Surrogate-model predictions

Compound	Functional	Remark	Work of separation (WoS) [J/m^2]
cubic Co(110) on top of hexagonal MoP(10-10)	ML-r2SCAN+rVV10	-	3.8
hexagonal Zn(0001) on top of tetragonal Zr5Te4(110)	ML-r2SCAN+rVV10	-	1
tetragonal Pd4S(100) on top of tetragonal InGaP2(100) [zincblende (110)]	ML-r2SCAN+rVV10	this method failed a lab check: work of separation	2.5
cubic Nb(111) on top of tetragonal Cu2S(101)	ML-r2SCAN+rVV10	this method failed a lab check: work of separation	3.4
cubic TbHg(110) on top of orthorhombic ScGe2(010)	ML-r2SCAN+rVV10	-	2.2
cubic YIr2(111) on top of cubic CoSi2(111)	ML-r2SCAN+rVV10	-	3.5
cubic ScNi2(111) on top of trigonal Se(10-10)	ML-r2SCAN+rVV10	this method failed a lab check: work of separation	4.2
R-3m NaRhO2(0001) on Fm-3m Ar(111)	ML-r2SCAN+rVV10	-	0.2